Machine-learning estimates for materials that may not exist (not first-principles results).

ML-r2SCAN predicts that the (103) surface of Dy3CO2 [Immm] has a work function φ of 1.91 eV. ML-r2SCAN gives the amorphous ZrO2/AgLu interface (remark: a learned potential made the glass) an unrelaxed W_sep of 3.72 J/m2. ML-r2SCAN gives Li4Y3SbO8 [R-3m] an electron effective mass of 0.93 m_0. ML-r2SCAN+rVV10 gives As2S3 [R-3m] an electron effective mass of 0.236 m_0. ML-r2SCAN+rVV10 and HSE06 predicts that K6Nb2PoPbO11 [P21212] has a static ε_r of 13.1. ML-r2SCAN predicts that glassy Si–Mg–O–N (29.1 at.% Si, 9.2 at.% Mg, 49.9 at.% O and 11.7 at.% N) (remark: a learned potential made the glass) has a static relative permittivity of 6.24. ML-RPBE predicts that a (110) slab of FeZn4Ni7 [P-1] has a ΔE_ads(OH) at the RPBE level of -0.15 eV. ML-r2SCAN+rVV10 gives a (101) slab of VFe6Ge [P4/mmm] a surface formation energy of 2.61 J/m2. ML-r2SCAN+rVV10 gives ML MoSSe (Se side down) in contact with TaN(110) an unrelaxed work of adhesion of 1.36 J/m2. ML-r2SCAN+rVV10 predicts that glassy B19.9Y9.6Si8.8O61.8 (remark: a learned potential made the glass) has a Young's modulus of 67 GPa. ML-r2SCAN gives Ca2Au3Fe4Bi [P-4m2] a heat of formation of -0.17 eV atom⁻¹. ML-r2SCAN+rVV10 gives ML WS2 in contact with IrTe2 an unrelaxed work of adhesion of 0.30 J/m2.